Estimates for ideal, clean interfaces

ML-predicted r²SCAN+rVV10 predicts that fluorite-type PrH2(111) grown on CsCl-type NdCd(111) has an ideal work of separation (W_sep) of 1.6 J m-2.
ML-predicted r²SCAN+rVV10 predicts that Pnma ZrPtGe(100) on P4/mmm FeNi(001) has an ideal work of separation (W_sep) of 3.5 J m-2.
ML-predicted r²SCAN+rVV10 predicts that orthorhombic SiSe2(010) grown on orthorhombic LaYO3(100) has an ideal work of separation (W_sep) of 0.4 J m-2.
ML-predicted r²SCAN+rVV10 gives orthorhombic Rh2O3(100) grown on tetragonal SrMoO4(001) an ideal work of separation (W_sep) of 1.9 J m-2.
ML-predicted r²SCAN+rVV10 predicts that orthorhombic LaRh(010) grown on rutile RuO2(100) has an ideal work of separation (W_sep) of 3.1 J m-2.
ML-predicted r²SCAN+rVV10 gives tetragonal V3B2(201) grown on cubic CsCl(110) (remark: this method failed a lab check: work of separation) an ideal work of separation (W_sep) of 0.7 J m-2.
ML-predicted r²SCAN+rVV10 gives cubic Pd3Sn(110) grown on tetragonal Dy2O2Te(103) (remark: this method failed a lab check: work of separation) an ideal work of separation (W_sep) of 1.5 J m-2.
ML-predicted r²SCAN+rVV10 gives orthorhombic Ni3B(001) grown on tetragonal AgInS2(110) (remark: this method failed a lab check: work of separation) an ideal work of separation (W_sep) of 2.1 J m-2.
ML-predicted r²SCAN+rVV10 predicts that cubic Ir3Ge7(110) grown on orthorhombic ZrGe2(010) has an ideal work of separation (W_sep) of 2.4 J m-2.
ML-predicted r²SCAN+rVV10 gives Ba(110)/Sr-terminated SrZrO3(010) (orthorhombic perovskite structure) (remark: this method failed a lab check: a work of adhesion's change between two substrates) a separation work of 0.8 J m-2.
ML-predicted r²SCAN+rVV10 gives bcc Ta(111) grown on cubic Rb2TeCl6(111) (remark: this method failed a lab check: work of separation) an ideal work of separation (W_sep) of 1.8 J m-2.
ML-predicted r²SCAN+rVV10 predicts that rhombohedral Ba3As2O8(01-12) grown on orthorhombic LaFeO3(100) has an ideal work of separation (W_sep) of 1.4 J m-2.
ML-predicted r²SCAN+rVV10 predicts that I4/mmm TaNi2(001) on Pnma PtSi(100) has an ideal work of separation (W_sep) of 4.1 J m-2.
ML-predicted r²SCAN+rVV10 predicts that R-3m NaHF2(01-12) on P-4m2 AlInAs2(100) [zincblende (110)] has an ideal work of separation (W_sep) of 0.6 J m-2.
ML-predicted r²SCAN+rVV10 predicts that orthorhombic Y3Ge5(001) grown on hexagonal Ti2GaC(0001) has an ideal work of separation (W_sep) of 3.5 J m-2.
ML-predicted r²SCAN+rVV10 predicts that orthorhombic PdGe(011) grown on rhombohedral PdCoO2(01-15) has an ideal work of separation (W_sep) of 2.5 J m-2.
ML-predicted r²SCAN+rVV10 predicts that Im-3m Li(100) on P-3m1 ZrTe2(0001) has an ideal work of separation (W_sep) of 1.5 J m-2.
ML-predicted r²SCAN+rVV10 predicts that hexagonal NbAu2(11-20) grown on bcc Cr(111) has an ideal work of separation (W_sep) of 3.6 J m-2.
ML-predicted r²SCAN+rVV10 gives TiN(001) on Nb2O5(100) (B-type pentoxide structure) (remark: this method failed a lab check: a work of adhesion's change between two substrates) a separation work of 1.6 J m-2.
ML-predicted r²SCAN+rVV10 gives Ga(010)/Mo2C(101) (ζ-Fe2N structure) (remark: this method has passed no lab check, and failed one on pairs that react) a separation work of 3 J m-2.
ML-predicted r²SCAN+rVV10 gives hexagonal NiAs(10-10) grown on hexagonal NbN(10-12) an ideal work of separation (W_sep) of 3.3 J m-2.
ML-predicted r²SCAN+rVV10 predicts that cubic Ir(100) grown on cubic CoO(100) (remark: this method failed a lab check: work of separation) has an ideal work of separation (W_sep) of 1.7 J m-2.
ML-predicted r²SCAN+rVV10 gives F-43m GaAs(110) on I-42d ZnSiAs2(110) an ideal work of separation (W_sep) of 1.7 J m-2.
ML-predicted r²SCAN+rVV10 predicts that trigonal Li2CeP2(0001) grown on rhombohedral TlErS2(0001) has an ideal work of separation (W_sep) of 0.4 J m-2.
ML-predicted r²SCAN+rVV10 gives enargite Cu3AsS4(010) grown on chalcopyrite-type CuPN2(110) an ideal work of separation (W_sep) of 1 J m-2.
ML-predicted r²SCAN+rVV10 predicts that I4/mmm NbGa3(112) on F-43m CdSe(110) (remark: this method failed a lab check: work of separation) has an ideal work of separation (W_sep) of 0.9 J m-2.
ML-predicted r²SCAN+rVV10 gives Pd(001) on OsO2(110) (rutile structure) (remark: this method has passed no lab check, and failed one on pairs that react) a separation work of 2.1 J m-2.
ML-predicted r²SCAN+rVV10 gives orthorhombic Ru5Si3(100) grown on orthorhombic PdSi(101) an ideal work of separation (W_sep) of 3.7 J m-2.
ML-predicted r²SCAN+rVV10 predicts that FeB-type ZrGe(001) grown on tetragonal CuInSe2(101) (remark: this method failed a lab check: work of separation) has an ideal work of separation (W_sep) of 1.2 J m-2.
ML-predicted r²SCAN+rVV10 gives Pm-3m ErMg(111) on Pnma GdGaO3(110) (remark: this method failed a lab check: work of separation) an ideal work of separation (W_sep) of 2.5 J m-2.
ML-predicted r²SCAN+rVV10 gives cubic ZnAl2O4(110) grown on cubic TiPtGe(110) an ideal work of separation (W_sep) of 2.3 J m-2.
ML-predicted r²SCAN+rVV10 predicts that Ga(010) on Mo2N(001) (anti-anatase structure) (remark: this method has passed no lab check, and failed one on pairs that react) has a separation work of 2.5 J m-2.